Predictions of a model fitted to DFT for possibly hypothetical materials (not first-principles results).

C<sub>18</sub>H<sub>48</sub>GeSi<sub>4</sub> (space group R3) | ML-HSE06 | estimated band gap 5.8 eV
Ba<sub>2</sub>IrPO<sub>6</sub> (space group Fm-3m) | ML-HSE06 | estimated band gap 2.2 eV
Ge<sub>5</sub>Te<sub>3</sub>SeS (space group C2/c) | ML-HSE06 | estimated band gap 0.5 eV
TlScGeI6 (space group P-43n) | ML-HSE06 | estimated band gap 2.8 eV
Rb<sub>2</sub>Na<sub>2</sub>CeO<sub>4</sub> (space group Pbam) | ML-HSE06 | estimated band gap 4.0 eV
SnW<sub>2</sub>NbS<sub>8</sub> (space group Pmm2) | ML-HSE06 | estimated band gap 0.0 eV
Nd4O4Se3 (space group Amm2) | ML-HSE06 (remark: 4f levels left out) | estimated band gap 2.2 eV
ThF4·3H2O (space group P2_1/c) | ML-HSE06 | estimated band gap 8.5 eV
Lu<sub>2</sub>CaAl<sub>4</sub>Te<sub>4</sub>S<sub>6</sub> (space group P-3m1) | ML-HSE06+D3 | estimated band gap 2.6 eV
SnSi2O5 (space group I41/amd) | ML-HSE06 | estimated band gap 4.2 eV
LiAlP (space group C2/m) | ML-HSE06 | estimated band gap 1.2 eV
LaYHfO<sub>5</sub> (space group P-1) | ML-HSE06 | estimated band gap 5.6 eV
C<sub>6</sub>H<sub>5</sub>ON<sub>2</sub>F (space group P2<sub>1</sub>/c) | ML-HSE06 | estimated band gap 4.1 eV
Mn<sub>4</sub>CuBi<sub>7</sub>S<sub>16</sub> (space group C2/m) | ML-HSE06 | estimated band gap 0.3 eV
Zr<sub>3</sub>TiMn<sub>4</sub>O<sub>12</sub> (space group Pm) | ML-HSE06 | estimated band gap 3.4 eV
AlCu<sub>3</sub>AsRuSO<sub>4</sub> (space group I4/mmm) | ML-HSE06 | estimated band gap 0.0 eV